Estimates, from a fitted model

For each compound: ML-estimated energy gap [eV]; ML-estimated total thermal conductivity [W/m·K]; ML-estimated relative permittivity; ML-estimated enthalpy of formation [eV per atom]
CsTe2Se6 (#166) = 1.26, 0.58, 22.2, -0.28
K2Gd4Ag4Te9 = 1.19, 0.69, 16.1, -1.11
K2In3CuS6 = 2.05, 1.19, 9.4, -0.96
LiNdSiS4 = 3.46, 1.24, 12.4, -1.62
Gd2Ge0.1Ti1.9S2O5 = 1.89, 2.59, 32.0, -3.14
Pb0.3As0.7Bi2Te4 = 0.24, 0.88, 180, -0.17
K4ZnAs0.6P1.4 (R-3m) = 1.51, 1.44, 8.4, -0.54
Al0.65GdIn2.35S6 = 1.79, 0.87, 18.1, -1.25
Tm4Ru3S12 = 0.76, 2.27, 17.1, -1.43
Rb2K2TiIn2Se7 = 1.77, 0.59, 10.2, -1.18
BaRb2Se4Sn = 2.54, 0.74, 9.3, -1.36
PdRhBr4 = 1.42, 2.41, 6.9, -0.51
Cs2Cd2S3O12 (#4) = 5.22, 1.23, 7.1, -1.78
Bi0.6Sb1.4MoO6 (P-1) = 2.27, 1.43, 39.6, -1.67
InBi2ClO4 (C2/m) = 2.42, 1.98, 24.0, -1.51
Sc4Hf3S12 = 1.71, 2.19, 23.0, -1.98
BaNi2O3 = 1.97, 3.60, 13.5, -1.79
Li2ZnSiS4 = 3.96, 3.76, 7.4, -1.22
Ge0.95Si0.05Te = 0.68, 1.54, 93, -0.21
SbPH4Cl6 = 3.89, 1.03, 6.7, -0.59
FeAgGeSe2 = 0.75, 0.80, 23.2, -0.26
Li8N2Te0.7Se0.3 = 2.84, 2.26, 12.2, -0.71
Sn7S12 (#2) = 1.29, 1.69, 17.3, -0.52
Zr0.97C0.03Co3Se2Cl6 = 2.10, 1.21, 7.9, -1.15
Ag4.8Tl0.2Sr2O6 (#162) = 1.15, 1.26, 14.6, -1.06
Rb3K(MoO4)2 = 4.76, 1.38, 6.7, -2.22
GaAs0.84Bi0.16 = 0.57, 6.0, 15.7, -0.33
Li0.2Zn1.38Si0.62Al0.8N3 = 3.97, 9.1, 10.0, -0.98
SmHoS3 = 2.20, 1.38, 19.6, -2.35
Sb2Se0.1S2.9 = 1.64, 1.02, 77, -0.28
Mo0.8W0.2S2 = 1.97, 71, 12.0, -0.96
Mo0.88W0.12S0.62Se1.38 (#187) = 1.68, 21.6, 13.5, -0.82